{"formula": "AgGaAl14", "sg": "Amm2", "xc": "ML-DFT-r2SCAN", "unscreened plasma frequency [eV]": 8.8}
{"formula": "La", "sg": "P63/mmc", "case": "dilute Ga solute", "xc": "ML-DFT-r2SCAN", "solution energy relative to the elemental solute [eV]": -0.9}